Estimates for ideal, clean interfaces

| formula | functional | remark | W_sep [J/m^2] |
|---|---|---|---|
| P63/mcm Zr5Si3(0001) on P63/mmc Pt2Si3(0001) | ML-estimated r²SCAN+rVV10 | - | 3.33 |
| YMg(110) (Pm-3m) on top of zinc diselenide (110) (Pa-3) | ML-estimated r²SCAN+rVV10 | this method failed a lab check: work of separation | 3.3 |